At the ML-r2SCAN level, the (11-20) facet of Gd3NiAlO7 in P6_3 shows an E_vac − E_VBM of 4.13 eV.
At the ML-r2SCAN+rVV10 level, the (001) facet of Ag2HgSiS4 in I-42m shows an E_vac − E_VBM of 5.26 eV.
At the ML-r2SCAN level, the (10-12) facet of Hf3Mg5Sc5Ti2N15 in P-3 shows an E_vac − E_VBM of 3.89 eV.
At the ML-r2SCAN level, the (010) facet of Cs3BaPtBi in Pmn2_1 shows an E_vac − E_VBM of 1.96 eV.
At the ML-r2SCAN level, the (102) surface of CdGaAlSnAs4 in P-421m shows an E_vac − E_VBM of 5.21 eV.
According to ML-r2SCAN+rVV10, the (010) facet of SbPSe3 in P2_1/c has an E_vac − E_VBM of 5.63 eV.
At the ML-r2SCAN+rVV10 level, the (102) surface of Mg2InTaAs4 in I-42m shows an E_vac − E_VBM of 5.16 eV.
At the ML-r2SCAN+D4 level, the (0001) facet of Li2TeCl6 in P-31m shows an E_vac − E_VBM of 7.50 eV.
According to ML-r2SCAN, the (0001) facet of TiMnO3 in R-3 has an E_vac − E_VBM of 4.13 eV.
According to ML-r2SCAN, the (001) facet of Ba4SnSe2S3 in P4/nmm has an E_vac − E_VBM of 3.66 eV.
At the ML-r2SCAN+rVV10 level, the (101) facet of ScNO4 in P2_1 shows an E_vac − E_VBM of 7.79 eV.
According to ML-r2SCAN, the (2-1-11) facet of Si8C6O7 in P-31m has an E_vac − E_VBM of 5.60 eV.
At the ML-r2SCAN level, the (100) surface of BiHfTaO6 in I-4 shows an E_vac − E_VBM of 6.81 eV.
According to ML-r2SCAN, the (100) facet of PbFe2O4 in Ama2 has an E_vac − E_VBM of 5.63 eV.
At the ML-r2SCAN+rVV10 level, the (210) facet of Rb2S (rubidium sulfide) in Fm-3m shows an E_vac − E_VBM of 3.01 eV.
According to ML-r2SCAN+rVV10, the (110) facet of Pb2CdCl6 in Pnnm has an E_vac − E_VBM of 7.39 eV.
According to ML-r2SCAN, the (0001) facet of Ho6IrO12 in R-3 (remark: 4f levels left out) has an E_vac − E_VBM of 5.85 eV.
At the ML-r2SCAN level, the (120) facet of GeRhO(PO4) in Pna2_1 shows an E_vac − E_VBM of 5.96 eV.
According to ML-r2SCAN+rVV10, the (10-14) facet of La2Se3 (lanthanum(III) selenide) in R-3c has an E_vac − E_VBM of 5.30 eV.
According to ML-r2SCAN, the (11-1) facet of HfGeO4 (hafnium germanate) in P2/c has an E_vac − E_VBM of 7.57 eV.
According to ML-r2SCAN, the (001) facet of InZr2SiN5 in Cm has an E_vac − E_VBM of 5.35 eV.
According to ML-r2SCAN+D4, the (010) surface of U3SeS2O18 in P21/c has an E_vac − E_VBM of 8.38 eV.
At the ML-r2SCAN level, the (130) facet of GaSi3C3N in C222_1 shows an E_vac − E_VBM of 5.22 eV.
At the ML-r2SCAN level, the (100) facet of In2NpBr4Cl2 in C2/m shows an E_vac − E_VBM of 6.29 eV.